crystal & symmetry & case & method & remark & result \\
\hline
rhombohedral NaN3 (01-12)/orthorhombic InPO4 (010) & - & - & ML-r²SCAN+rVV10 with HSE06 band edges & - & valence band step from the substrate to the film 1.60 eV \\
Cs1 O2 Y1 & R-3m, No. 166 & I_O center & ML-r²SCAN with HSE06 band edges & further charges may be stable & transition level ε(1+/0) measured from the VBM 4.34 eV \\
Eu2 Hf1 O6 W1 & R-3m, No. 166 & - & ML-r²SCAN+U & - & hole mass 8.5 m_e \\
amorphous Si30Hf30La27Al13 oxide & - & - & ML-r²SCAN with HSE06's shift & a learned potential made the glass; this method failed a lab check & predicted Tauc gap 6.02 eV \\
B1 F5 Sb1 & P4/n, No. 85 & - & ML-hybrid DFT (HSE06) & - & high-frequency relative permittivity 2.48 \\
Si (100) covered by IrTe2, with interfacial Ca & - & - & ML-DFT (r2SCAN) & - & energy per unit interface area 0.20 J m⁻² \\
Mo3Os on GaN(10-10) & - & - & ML-DFT (r2SCAN) & - & energy per unit interface area 2.14 J m⁻² \\
amorphous Ti0.8Sr0.2O1.8 on monolayer WSe2 & - & - & ML-r²SCAN with hybrid band edges & a learned potential made the glass; this method failed a lab check & conduction band step from the semiconductor to the insulator 0.53 eV \\